{"compound": "tetragonal ordered Ta0.5Nb2.5Ga", "space_group": "P-4m2", "method": "ML-r²SCAN", "Debye sound velocity vD [km/s]": 2.5}
{"compound": "tetragonal Al3SbTe2", "space_group": "I4/mmm", "method": "ML-r2SCAN+rVV10", "Debye sound velocity vD [km/s]": 2.8}
{"compound": "C8H18BrLiN2Se4", "space_group": "Fdd2", "method": "ML-r2SCAN+rVV10", "Debye sound velocity vD [km/s]": 1.7}
{"compound": "orthorhombic Sc6Zn2Al", "space_group": "Immm", "method": "ML-r²SCAN", "Debye sound velocity vD [km/s]": 3.7}
{"compound": "K6ZrAlF13", "space_group": "I4/mmm", "method": "ML-r²SCAN", "Debye sound velocity vD [km/s]": 2.7}
{"compound": "monoclinic Na6InSb3", "space_group": "P2_1/m", "method": "ML-r2SCAN+rVV10", "Debye sound velocity vD [km/s]": 2.2}
{"compound": "monoclinic TaSbS4", "space_group": "C2/m", "method": "ML-r2SCAN+rVV10", "Debye sound velocity vD [km/s]": 2.4}
{"compound": "monoclinic BaSF", "space_group": "C2/m", "method": "ML-r²SCAN", "Debye sound velocity vD [km/s]": 2.5}
{"compound": "CoGa2Cl8", "space_group": "C2/c", "method": "ML-r2SCAN+U+rVV10", "Debye sound velocity vD [km/s]": 1.8}
{"compound": "trigonal Fr2TcF6", "space_group": "P-3m1", "method": "ML-r²SCAN", "Debye sound velocity vD [km/s]": 1.6}
{"compound": "tetragonal Ni2Ir2Pt", "space_group": "I4/mmm", "method": "ML-r²SCAN", "Debye sound velocity vD [km/s]": 3.1}
{"compound": "tetragonal Y3MgAl8", "space_group": "P4", "method": "ML-r²SCAN", "Debye sound velocity vD [km/s]": 4.2}
{"compound": "monoclinic ordered Hf0.5Zr1.5V3ZnO2", "space_group": "Cm", "method": "ML-r²SCAN", "Debye sound velocity vD [km/s]": 3.8}
{"compound": "trigonal Sr3Be5ZnAs6", "space_group": "P31m", "method": "ML-r²SCAN", "Debye sound velocity vD [km/s]": 3.6}
{"compound": "hexagonal La2Gd3Ge3", "space_group": "P6_3/mcm", "method": "ML-r²SCAN", "Debye sound velocity vD [km/s]": 2.5}
{"compound": "hexagonal La5ZnNi16Ag3Ge2Ru", "space_group": "P-62m", "method": "ML-r²SCAN", "Debye sound velocity vD [km/s]": 2.5}
{"compound": "tetragonal Ca2Tc4GeP3", "space_group": "P-4m2", "method": "ML-r²SCAN", "Debye sound velocity vD [km/s]": 3.2}
{"compound": "triclinic DyAl36V4In6Hg2", "space_group": "P1", "method": "ML-r²SCAN", "Debye sound velocity vD [km/s]": 3.7}
{"compound": "orthorhombic RhVGe2", "space_group": "Pmn2_1", "method": "ML-r²SCAN", "Debye sound velocity vD [km/s]": 3.4}
{"compound": "rhombohedral ZrTaAl4", "space_group": "R3m", "method": "ML-r²SCAN", "Debye sound velocity vD [km/s]": 4.4}
{"compound": "MgAg4Pd4", "space_group": "I4/mmm", "method": "ML-r²SCAN", "Debye sound velocity vD [km/s]": 2.3}
{"compound": "orthorhombic RaSr2ZnSe4", "space_group": "Cmcm", "method": "ML-r2SCAN+rVV10", "Debye sound velocity vD [km/s]": 2.3}
{"compound": "LaPt2Al2", "space_group": "P4/nmm", "method": "ML-r²SCAN", "Debye sound velocity vD [km/s]": 1.6}
{"compound": "orthorhombic Pd4AuGa", "space_group": "Amm2", "method": "ML-r²SCAN", "Debye sound velocity vD [km/s]": 2.0}